Mg2Si3Sn4O18 (Cmcm, No. 63); ML-r2SCAN+rVV10; predicted band gap: 2.01 eV